Approximate values: calculated results with some random noise added.

Going by approximate r²SCAN+rVV10, the work of separation for Zn(0001) on ZrC(110) (rock salt structure) should be about 2.85 J/m².
The value we adopt for the approximate r²SCAN vacancy formation energy of the magnesium–vacancy pair moving on the rhodium sublattice in fcc rhodium metal is about 1.4 eV.
Modelling Cl on O's site next to Cl on O's site in alpha-Al2O3 (R-3c) with approximate HSE06, one finds that the binding energy (positive if they attract) (between neutral defects) is 2.26 eV.
Modelling cubic La₂O₃(110) grown on cubic ScN(100) with approximate r²SCAN+rVV10 with HSE06 band edges, one finds that the conduction offset (film less substrate) is 1.4 eV.
In approximate r²SCAN, the transition level above valence band (0/-1) associated with a pair made of a hydrogen interstitial defect and a substitutional boron dopant in cubic diamond (carbon) is about 3.62 eV.
